Estimated by a model fitted to DFT

{"formula": "LaPd3(100) [Pm-3m] deposited on WC(10-11) [P-6m2]", "xc": "estimated r²SCAN+rVV10", "work of separation [J/m²]": 3.7}
{"formula": "Pt2Si(101) [I4/mmm] deposited on W(111) [Im-3m]", "xc": "estimated r²SCAN+rVV10", "work of separation [J/m²]": 3.94}
{"formula": "La3TaO7(100) [Cmcm] deposited on Bi2SiO5(100) [Cmc21]", "xc": "estimated r²SCAN+rVV10", "work of separation [J/m²]": 1.43}
{"formula": "Ti(10-11) [P63/mmc] deposited on BAs(111)A [F-43m]", "xc": "estimated r²SCAN+rVV10", "remark": "this method failed a lab check: work of separation", "work of separation [J/m²]": 4.05}
{"formula": "Fm-3m Ir(111) on P63mc CdS(11-20)", "xc": "estimated r²SCAN+rVV10", "remark": "this method failed a lab check: work of separation", "work of separation [J/m²]": 1.73}
{"formula": "Nb4O5(100) [P42/nmc] deposited on NaHF2(01-12) [R-3m]", "xc": "estimated r²SCAN+rVV10", "remark": "this method failed a lab check: work of separation", "work of separation [J/m²]": 1.14}
{"formula": "Fm-3m Co2FeAl(100) on R-3m Ti8C5(01-12)", "xc": "estimated r²SCAN+rVV10", "work of separation [J/m²]": 4}
{"formula": "ZrSiSe(001) [P4/nmm] deposited on Fe3O4(100) [Fd-3m]", "xc": "estimated r²SCAN+rVV10", "work of separation [J/m²]": 0.7}
{"formula": "P63/mmc Zr(10-10) on Fm-3m Cs2PbCl6(100)", "xc": "estimated r²SCAN+rVV10", "remark": "this method failed a lab check: work of separation", "work of separation [J/m²]": 1.62}
{"formula": "MnP-structured PdSi(111)–Cd(0001) interface", "xc": "estimated r²SCAN+rVV10", "remark": "this method has passed no lab check, and failed one on pairs that react", "work of separation [J/m²]": 1.64}
{"formula": "LaRu2(100) [Fd-3m] deposited on Mg(10-10) [P63/mmc]", "xc": "estimated r²SCAN+rVV10", "work of separation [J/m²]": 2.52}
{"formula": "Hf3Te2(001) [I4/mmm] deposited on WN(0001) [P-6m2]", "xc": "estimated r²SCAN+rVV10", "work of separation [J/m²]": 1.36}
{"formula": "TaRu(110) [P4/mmm] deposited on ZnGa2Se4(100) [I-4]", "xc": "estimated r²SCAN+rVV10", "remark": "this method failed a lab check: work of separation", "work of separation [J/m²]": 1.99}
{"formula": "LuMg(110) [Pm-3m] deposited on BaBiO3(111) [C2/m]", "xc": "estimated r²SCAN+rVV10", "remark": "this method failed a lab check: work of separation", "work of separation [J/m²]": 5.1}
{"formula": "TbMg(111) [Pm-3m] deposited on HgIn(01-12) [R-3m]", "xc": "estimated r²SCAN+rVV10", "work of separation [J/m²]": 2.26}
{"formula": "MoB2(10-11) [R-3m] deposited on NbSe2(0001) [P63/mmc]", "xc": "estimated r²SCAN+rVV10", "work of separation [J/m²]": 2.04}
{"formula": "Pm-3m Cu3Au(100) on R-3c LaAlO3(01-12)", "xc": "estimated r²SCAN+rVV10", "remark": "this method failed a lab check: work of separation", "work of separation [J/m²]": 1.35}
{"formula": "I-43d Y2C3(100) on Cmcm LaRh(010)", "xc": "estimated r²SCAN+rVV10", "work of separation [J/m²]": 1.41}
{"formula": "Pnnm CaBr2(100) on Fm-3m BaS(100)", "xc": "estimated r²SCAN+rVV10", "work of separation [J/m²]": 0.41}
{"formula": "GdScO3(100) [Pnma] deposited on CuBr(110) [F-43m]", "xc": "estimated r²SCAN+rVV10", "work of separation [J/m²]": 0.98}
{"formula": "V2C(110) [Pbcn] deposited on GaGeTe(0001) [R-3m]", "xc": "estimated r²SCAN+rVV10", "remark": "this method failed a lab check: work of separation", "work of separation [J/m²]": 2.26}
{"formula": "PtAl(100) [P213] deposited on RuAl2(111) [Fddd]", "xc": "estimated r²SCAN+rVV10", "remark": "this method failed a lab check: work of separation", "work of separation [J/m²]": 2.81}
{"formula": "Pm-3m HoTl(100) on C2/m CoGe(001)", "xc": "estimated r²SCAN+rVV10", "work of separation [J/m²]": 3.8}
{"formula": "Mo(110) [Im-3m] deposited on Bi4Te3(10-14) [R-3m]", "xc": "estimated r²SCAN+rVV10", "remark": "this method failed a lab check: work of separation", "work of separation [J/m²]": 2.56}